Approximate values from a learned model for materials that may not exist (not simulated directly):

- AlCdAgSe$_3$ [Cm]: ML-r2SCAN highest phonon frequency 401 cm-1
- InZn$_2$AgS$_4$ [I-42m], strontium on the silver site, at the defect's most favorable μ limit: ML-r2SCAN with HSE06 band edges (remark: further charges may be stable) formation energy with Fermi level at valence band top (charge 0) 2.49 eV
- Bi$_4$Y$_5$As [I4/mmm]: ML-r2SCAN+rVV10 wavelength (dip in reflectance) 554 nm
- Ra$_3$Zn$_3$WO$_{14}$P$_2$ [P321]: ML-r2SCAN mean longitudinal polar phonon 43.7 meV